Estimates, from a fitted model

compound | ML-estimated Debye temperature [kelvin]
TmB2Ni2O, 445
Si7Br2ClO2F5, 217
AuCuNiSiPt, 263
Ce4MgRe3Ge7, 252
Y5C4, 347
ZrSn2In2, 228
CsCo2P2, 301
SrNiGe3, 321